| Formula | Space group | System | Method | Remark | Result |
|---|---|---|---|---|---|
| tetragonal TiAl(001) contact to orthorhombic InI(010) | - | - | ML-r2SCAN+rVV10 with HSE06 band edges | this method failed a lab check | electron barrier 0.52 eV |
| hexagonal WS2(0001) on trigonal MgBr2(0001) | - | - | ML-r2SCAN+rVV10 | this method failed a lab check | work of separation 0.23 J/m² |
| monoclinic MnV2O6 | C2/m, No. 12 | - | ML-r2SCAN+U, with HSE06's ε∞ | - | static dielectric constant 19.4 |
| Fe(110) coating on CoSi2(111) (fluorite type) | - | - | ML-r2SCAN+rVV10 | this method failed a lab check | work of separation 4.17 J/m² |
| monoclinic CaIn2ZrSeS5 | P21, No. 4 | - | ML-r2SCAN | - | electronic permittivity by r2SCAN 6.91 |
| KNbO3/AgNbO3 interface on PbZrO3(001) | - | - | an ML model of a dielectric-dependent hybrid + spin-orbit coupling | this method failed a lab check | electron barrier from the first layer into the second -0.05 eV |
| In0.0625Al0.9375As/In0.75Al0.25As on GaAs(110) | - | - | ML-HSE06 + spin-orbit coupling | this method failed a lab check | hole barrier from the first layer into the second -0.65 eV |
| monoclinic LiSrCaMg2ScN4 | P21/m, No. 11 | - | ML-HSE06 | - | predicted band gap 3.04 eV |
| Al0.46Mg0.29Sc0.25Ox glass | - | - | ML-r2SCAN | a learned potential made the glass | formation energy -3.18 eV/atom |
| Y2WMnSi2C | Cm | Mn migration by the interstitial mechanism, path: the easiest | ML-r2SCAN on a learned potential's paths | - | migration barrier 0.81 eV |
| orthorhombic BaCaGe12Ir8 | Fmm2, No. 42 | - | ML-r2SCAN | - | formation energy -0.45 eV per atom |
| cubic Na2Li3Al15In5As15Se10 | Fd-3, No. 203 | - | ML-HSE06 | - | predicted band gap 1.83 eV |
| MnAu6Sn | P4/mmm | (001) surface | ML-RPBE | - | adsorption energy of N by RPBE 2.01 eV |
| tetragonal Al3Cd3Ga3Te4Se8 | P4, No. 75 | - | ML-r2SCAN | - | electronic permittivity by r2SCAN 6.76 |
| Ag8SiTe6 | Pmn21 | - | ML-r2SCAN+rVV10 | - | predicted band gap 0.49 eV |
| trigonal Cs3FeMo2(SO4)6 | P-3, No. 147 | - | ML-r2SCAN+U+rVV10 | without LO-TO splitting | highest zone-center phonon 1291 cm⁻¹ |
| monolayer ZrSe2 on CuZn(110) | - | - | ML-r2SCAN+rVV10 | - | unrelaxed work of separation 0.69 J/m² |
| BiGaO3/CaTiO3 on CaTiO3(001) | - | - | an ML model of a dielectric-dependent hybrid + spin-orbit coupling | this method failed a lab check | hole barrier from the first layer into the second 1.05 eV |
| monoclinic Li2Ra2Al(PO4)3 | P21/c, No. 14 | - | ML-r2SCAN | - | electron effective mass 0.49 electron masses |
| N6TaTi | I4/mmm | - | ML-r2SCAN | - | plasma frequency 3.79 eV |
| tetragonal RbAgSnP2 | I4mm, No. 107 | - | ML-r2SCAN+rVV10 | - | formation energy -0.21 eV per atom |
| BaZn(CO3)F2 | P63/m | Al on Zn's site | ML-r2SCAN with HSE06 band edges | further charges may be stable | transition level above valence band (+1/0) 6.25 eV |
| Cs3Li3LaSb3 | I-4 | at 300 K | ML-r2SCAN | - | isotopically pure lattice thermal conductivity 0.81 W/(m K) |
| monoclinic Li2V6WO4F18 | C2, No. 5 | - | ML-r2SCAN+U and HSE06 | - | electronic permittivity 2.80 |